Surrogate-model predictions

compound & theory & remark & work of separation [J/m²] \\
\hline
hexagonal MgB$_{2}$(10$\bar{1}$0) grown on hexagonal NbSi$_{2}$(0001) & ML-r²SCAN+rVV10 & - & 3.5 \\
cubic Laves phase PrPt$_{2}$(111) grown on rhombohedral GeSb$_{2}$Te$_{4}$(0001) & ML-r²SCAN+rVV10 & this method failed a lab check: work of separation & 1.9 \\